Estimated by a model fitted to DFT

Q: What does ML-r²SCAN+rVV10 give for RuAl (100) with a Ca (110) overlayer?
A: The work of separation is 3.09 J/m².

Q: What does ML-r²SCAN+rVV10 give for AlSb (111)B with an AuSn (0001) overlayer (remark: this method failed a lab check: work of separation)?
A: The work of separation is 1.8 J/m².

Q: What does ML-r²SCAN+rVV10 give for Mg(0001) on YF3(111) (β-YF3 structure) (remark: this method failed a lab check: a work of adhesion's change between two substrates)?
A: The work of separation is 0.55 J/m².

Task: estimate the ML-r²SCAN+rVV10 result for TmOI (001) with an Ir2Si (100) overlayer (remark: this method failed a lab check: work of separation).
Answer: work of separation 0.91 J/m²

Task: estimate the ML-r²SCAN+rVV10 result for CrO2 (100) with a LaSe (100) overlayer.
Answer: work of separation 2.87 J/m²

Q: What does ML-r²SCAN+rVV10 give for InP (100) with a Ba2ZnN2 (001) overlayer?
A: The work of separation is 1.42 J/m².

Task: estimate the ML-r²SCAN+rVV10 result for As2S3 (010) with a CuInSe2 (110) overlayer.
Answer: work of separation 0.32 J/m²

Q: What does ML-r²SCAN+rVV10 give for CuAu3 (110) with a Nb (100) overlayer?
A: The work of separation is 4.2 J/m².

Task: estimate the ML-r²SCAN+rVV10 result for P63/mmc Re(10-10) on Fm-3m Co2MnGa(110).
Answer: work of separation 4.81 J/m²

Q: What does ML-r²SCAN+rVV10 give for Fd-3m YRh2(110) on Fd-3m YPt2(110)?
A: The work of separation is 4.36 J/m².

Task: estimate the ML-r²SCAN+rVV10 result for Ta2Se (001) with a TiTc (110) overlayer.
Answer: work of separation 1.69 J/m²

Q: What does ML-r²SCAN+rVV10 give for SnO2-terminated cubic perovskite-structured BaSnO3 (001) covered by Sb (0001) (remark: this method failed a lab check: a work of adhesion's change between two substrates)?
A: The work of separation is 0.61 J/m².

Q: What does ML-r²SCAN+rVV10 give for TbMg (100) with a Ti2N (210) overlayer?
A: The work of separation is 2.81 J/m².

Q: What does ML-r²SCAN+rVV10 give for RbLaSe2 (0001) with a Bi2O2Se (103) overlayer?
A: The work of separation is 0.24 J/m².

Q: What does ML-r²SCAN+rVV10 give for HfGeTe4 (010) with a LiPb (11-20) overlayer (remark: this method failed a lab check: work of separation)?
A: The work of separation is 0.5 J/m².

Task: estimate the ML-r²SCAN+rVV10 result for TeO3 (01-12) with a tetragonal ZrO2 (100) overlayer.
Answer: work of separation 1.47 J/m²

Task: estimate the ML-r²SCAN+rVV10 result for AgLaOS (001) with a NbP (001) overlayer (remark: this method failed a lab check: work of separation).
Answer: work of separation 2.71 J/m²

Task: estimate the ML-r²SCAN+rVV10 result for Sr3SiO (010) with a ThN (100) overlayer (remark: this method failed a lab check: work of separation).
Answer: work of separation 1.22 J/m²

Q: What does ML-r²SCAN+rVV10 give for FeP2 (101) with a CuBr (100) overlayer?
A: The work of separation is 0.97 J/m².

Q: What does ML-r²SCAN+rVV10 give for AlP (100) with a Zr3Ge (100) overlayer (remark: this method failed a lab check: work of separation)?
A: The work of separation is 3.4 J/m².

Task: estimate the ML-r²SCAN+rVV10 result for TaO2 (110) with a Ta2Te3 (20-1) overlayer.
Answer: work of separation 0.41 J/m²

Q: What does ML-r²SCAN+rVV10 give for P-3m1 Ta2C(01-11) on P63/mmc CrSb(10-10)?
A: The work of separation is 2.84 J/m².

Q: What does ML-r²SCAN+rVV10 give for BaGeO3 (001) with a CuRhO2 (01-12) overlayer?
A: The work of separation is 1.37 J/m².

Q: What does ML-r²SCAN+rVV10 give for Xe (100) with a TiSe (10-10) overlayer (remark: this method failed a lab check: work of separation)?
A: The work of separation is 0.14 J/m².